Machine-learning estimates for possibly hypothetical materials (not calculations):

ML-r2SCAN+rVV10 with HSE06 band edges predicts that a Ta(110)/WO<sub>3</sub>(010) stack has a Φ<sub>Bn</sub> of -0.17 eV.
ML-r2SCAN+rVV10 with HSE06 band edges gives a Zr(0001)/LaScO<sub>3</sub>(001) stack a Φ<sub>Bn</sub> of 1.30 eV.
ML-r2SCAN+rVV10 with HSE06 band edges predicts that Au(001) on PbO(001) (litharge structure) has a Φ<sub>Bn</sub> of 0.97 eV.
ML-r2SCAN+rVV10 with HSE06 band edges predicts that a CoAl(110)/MgF<sub>2</sub>(110) stack has a Φ<sub>Bn</sub> of 2.85 eV.
ML-r2SCAN+rVV10 with HSE06 band edges predicts that Pt(001) on NaTaO3(010) (orthorhombic perovskite structure) has a Φ<sub>Bn</sub> of 1.13 eV.
ML-r2SCAN+rVV10 with HSE06 band edges gives a Cd(0001)/SnO2-terminated BaSnO<sub>3</sub>(001) stack a Φ<sub>Bn</sub> of -0.15 eV.
ML-r2SCAN+rVV10 with HSE06 band edges gives Al(001) on LaScO3(001) (orthorhombic perovskite structure) a Φ<sub>Bn</sub> of 1.67 eV.
ML-r2SCAN+rVV10 with HSE06 band edges predicts that Ru(0001) on BN(0001) (layered boron nitride structure) has a Φ<sub>Bn</sub> of 2.90 eV.